Machine-learning estimates, not calculations

cubic diamond (carbon), indium–boron defect pair (InC–BC) / estimated hybrid DFT (HSE06) / E_bind (energy cost of separating the pair) for neutral defects: 2.79 eV
gallium(III) arsenide (GaAs), oxygen–aluminum defect pair (Oᵢ–Al_Ga) / estimated hybrid DFT (HSE06) / E_bind (energy cost of separating the pair) for Al_Ga⁰ + Oᵢ⁰ -> (Al_Ga–Oᵢ)⁰: 0.31 eV